Rough figures, taken from calculations and perturbed at random.

For an O_N-Nᵢ pair in wurtzite GaN (#186), the pair binding energy (neutral defects, energy released on pairing) at the approximate HSE06 hybrid DFT level of theory is about 2.13 eV.
Turning to Be on Ga's site next to Be on Ga's site in β-Ga2O3 (C2/m), the approximate HSE06 hybrid DFT pair binding energy (neutral defects, energy released on pairing) amounts to about 0.6 eV.
For the pair binding energy (neutral defects, energy released on pairing) of a B_Ga-Si_As pair in cubic GaAs (remark: B_Ga–Si_As(-1) can rearrange into a lower defect), approximate HSE06 hybrid DFT yields 0.4 eV.
Property: pair binding energy (neutral defects, energy released on pairing); system: C on As's site next to Si on Ga's site in zinc-blende GaAs (F-43m); approximate HSE06 hybrid DFT value: about 1.49 eV.
Within approximate HSE06 hybrid DFT, the pair binding energy (neutral defects, energy released on pairing) for Al on Mg's site next to a vacancy of Mg in MgO (Fm-3m) comes to 5.94 eV.
In approximate HSE06 hybrid DFT, the pair binding energy (neutral defects, energy released on pairing) associated with N on O's site next to Ta on Zr's site in monoclinic ZrO2 (P21/c) is about 3.02 eV.
Evaluating the pair binding energy (neutral defects, energy released on pairing) for Mg on Ga's site next to Te on As's site in zinc-blende GaAs (F-43m) with approximate HSE06 hybrid DFT gives about 1.97 eV.
Using approximate HSE06 hybrid DFT, we find that the pair binding energy (neutral defects, energy released on pairing) for a Ti_Zr-Vac_Zr pair in monoclinic ZrO₂ (#14) (remark: the host may rearrange around Ti_Zr–v_Zr(0); Ti_Zr–v_Zr can rearrange into a lower defect; the host may rearrange around v_Zr(0); v_Zr can rearrange into a lower defect) is -0.08 eV.
If you need the pair binding energy (neutral defects, energy released on pairing) for a Cl_O-Fᵢ pair in m-ZrO₂ (remark: the host may rearrange around F_i(0); F_i can rearrange into a lower defect), approximate HSE06 hybrid DFT gives about 3.77 eV.
With the approximate HSE06 hybrid DFT functional, the pair binding energy (neutral defects, energy released on pairing) for a Ca_Ga-Hf_Ga pair in monoclinic Ga₂O₃ works out to about 4.1 eV.
Note that the approximate HSE06 hybrid DFT pair binding energy (neutral defects, energy released on pairing) for Zr on Y's site next to a vacancy of O in cubic Y2O3 (Ia-3) is 0.5 eV.
Using approximate HSE06 hybrid DFT, we find that the pair binding energy (neutral defects, energy released on pairing) for Fe on Ga's site next to a vacancy of Ga in wurtzite GaN (P63mc) is 0.11 eV.
In the case of Ga on Zn's site next to Li on Zn's site in wurtzite ZnO (P63mc) (remark: a level of Li_Zn(0) may be missing; Li_Zn probably holds its hole too weakly here), the pair binding energy (neutral defects, energy released on pairing) from approximate HSE06 hybrid DFT is 3.5 eV.
When a Ga_Al-Hᵢ pair in α-Al₂O₃ is treated with approximate HSE06 hybrid DFT, the pair binding energy (neutral defects, energy released on pairing) is -0.43 eV.
For the pair binding energy (neutral defects, energy released on pairing) of N on P's site next to a vacancy of Ga in zinc-blende GaP (F-43m) (remark: N_P–v_Ga can rearrange into a lower defect; v_Ga can rearrange into a lower defect), approximate HSE06 hybrid DFT yields 0.19 eV.
This section concerns a N_P-Vac_P pair in zinc-blende InP (#216), whose pair binding energy (neutral defects, energy released on pairing) in approximate HSE06 hybrid DFT is about 0.2 eV.
With the approximate HSE06 hybrid DFT functional, the pair binding energy (neutral defects, energy released on pairing) for Al on Ga's site next to Al on Ga's site in InGaZnO4 (P2/m, an ordered alloy) works out to about -0.18 eV.
Turning to Ti on Ga's site next to a vacancy of Ga in beta-Ga2O3 (C2/m) (remark: v_Ga can rearrange into a lower defect), the approximate HSE06 hybrid DFT pair binding energy (neutral defects, energy released on pairing) amounts to 2.30 eV.
